hexagonal ZrTc2 (11-28) (P6_3/mmc, #194) | ML-RPBE | RPBE adsorption energy of O -2.17 eV
Ba2PbO4 (I4/mmm), (001) surface | an ML model of the study of adsorption in HSE06+D4 (starting from r2SCAN's structures) | H* adsorption energy ΔE_ads (hybrid DFT, HSE06+D4) -0.87 eV
tetragonal BaMnC (103) (P4/nmm, #129) | an ML model of the study of adsorption in HSE06 (starting from r2SCAN's structures) | hybrid-DFT (HSE06) adsorption energy for *S -2.85 eV
monoclinic Ba6P3I2Cl (33-1) (Cc, #9) | an ML model of the study of adsorption in HSE06+D4 (starting from r2SCAN's structures) | H* adsorption energy ΔE_ads (hybrid DFT, HSE06+D4) 0.03 eV
hexagonal Sb2Sn6P3 (10-10) (P-62m, #189) | an ML model of the study of adsorption in HSE06 (starting from r2SCAN's structures) | energy of adsorption of NH3 from the Heyd–Scuseria–Ernzerhof (HSE06) functional -0.57 eV
Ca5Ag2Au2 (Cmce), (100) surface | ML-DFT-r2SCAN | DFT-r2SCAN adsorption energy of atomic hydrogen -0.49 eV
monoclinic Sc4Pd2In5 (100) (P2/m, #10) | ML-RPBE | DFT-RPBE CO adsorption energy -1.11 eV
Zr2Ti2Ni2BN4 (P-1), (001) surface | ML-DFT-r2SCAN | DFT-r2SCAN adsorption energy of atomic hydrogen -0.24 eV
tetragonal FeNi (001) (P4/mmm, #123) | ML-DFT-r2SCAN | DFT-r2SCAN adsorption energy of atomic hydrogen -0.57 eV
cubic PdSn (100) (P2_13, #198) | ML-DFT-r2SCAN | DFT-r2SCAN adsorption energy of atomic hydrogen 0.12 eV
trigonal VCu2As2 (0001) (P-3m1, #164) | ML-DFT-r2SCAN | DFT-r2SCAN adsorption energy of atomic hydrogen 0.25 eV
BaPtP (P213), (110) surface | ML-DFT-r2SCAN | r2SCAN Ead(CO) -1.49 eV
orthorhombic La2PdCuGe4 (102) (Amm2, #38) | ML-DFT-r2SCAN | DFT-r2SCAN adsorption energy of atomic fluorine -2.01 eV
monoclinic TiAlAs16W6 (001) (C2/m, #12) | ML-RPBE | DFT-RPBE OH adsorption energy -0.05 eV
tetragonal ordered In0.5Ga0.5As (113) (P-4m2, #115) | an ML model of the study of adsorption in HSE06+D4 (starting from r2SCAN+rVV10's structures) | O* adsorption energy ΔE_ads (hybrid DFT, HSE06+D4) 1.05 eV
cubic Co3Al (110) (Fm-3m, #225) | ML-DFT-r2SCAN | DFT-r2SCAN adsorption energy of atomic hydrogen -0.68 eV
Bi3Te4 (R-3m), (0001) surface | ML-RPBE | RPBE adsorption energy of N 1.85 eV
hexagonal Cu3Sn (10-10) (P6_3/mmc, #194) | an ML model of the study of adsorption in HSE06 (starting from r2SCAN's structures) | hybrid-DFT (HSE06) adsorption energy for *H -0.28 eV
cubic Zr6VS4 (110) (Fm-3m, #225) | ML-RPBE | DFT-RPBE OH adsorption energy -2.01 eV
ZnCdP5 (P212121), (201) surface | an ML model of the study of adsorption in HSE06+D4 (starting from r2SCAN's structures) | S* adsorption energy ΔE_ads (hybrid DFT, HSE06+D4) -0.66 eV
cubic Y4BiSb3 (100) (Pm-3m, #221) | an ML model of the study of adsorption in HSE06+D4 (starting from r2SCAN's structures) | H* adsorption energy ΔE_ads (hybrid DFT, HSE06+D4) 0.66 eV
rhombohedral Y2AlBi2F15 (10-110) (R-3c, #167) | ML-RPBE | RPBE adsorption energy of C 4.80 eV
Th2Pt2In (P4/mbm), (201) surface | an ML model of the study of adsorption in HSE06 (starting from r2SCAN's structures) | hybrid-DFT (HSE06) adsorption energy for *F -2.31 eV
orthorhombic ScHfSi2 (001) (Amm2, #38) | ML-RPBE | DFT-RPBE OOH adsorption energy 1.96 eV